Estimates from a network trained on simulations for possibly hypothetical materials

With ML-r2SCAN+rVV10, we obtain for the In4SbP3(110) surface in I-42m an ionization potential (IP) of 5.2 eV.